ML estimates (not simulated directly)

1. RhO$_{2}$ on 6H-SiC(0001): ML-r2SCAN with HSE06 band edges (remark: this method failed a lab check) electron barrier 1.62 eV
2. Pd5In3 on AlGaAs2(110): ML-r2SCAN with HSE06 band edges (remark: this method failed a lab check) electron barrier 0.97 eV
3. YIr on CdSe(0001): ML-r2SCAN with HSE06 band edges (remark: this method failed a lab check) electron barrier -0.51 eV
4. RhSb on AlN(0001): ML-r2SCAN with HSE06 band edges (remark: this method failed a lab check) electron barrier 2.20 eV
5. V3Rh on InGaAs2(110): ML-r2SCAN with HSE06 band edges (remark: this method failed a lab check) electron barrier -0.08 eV
6. Ru$_{2}$Si on Cd$_{2}$SeTe(001): ML-r2SCAN with HSE06 band edges (remark: this method failed a lab check) electron barrier 0.12 eV
7. TaRu on InAlAs$_{2}$(001): ML-r2SCAN with HSE06 band edges (remark: this method failed a lab check) electron barrier 0.57 eV
8. Ir2Si on Ga2AsP(001): ML-r2SCAN with HSE06 band edges (remark: this method failed a lab check) electron barrier 1.08 eV
9. YPt$_{2}$ on GaAs(110): ML-r2SCAN with HSE06 band edges (remark: this method failed a lab check) electron barrier 0.57 eV
10. NiGa on Ge(110): ML-r2SCAN with HSE06 band edges (remark: this method failed a lab check) electron barrier 0.55 eV
11. Sc$_{5}$Pb$_{3}$ on Si(001), with Sb segregation: ML-r2SCAN with HSE06 band edges (remark: this method failed a lab check) electron barrier 0.14 eV
12. CaBi2 on H-terminated diamond(111): ML-r2SCAN with HSE06 band edges (remark: this method failed a lab check) electron barrier 4.23 eV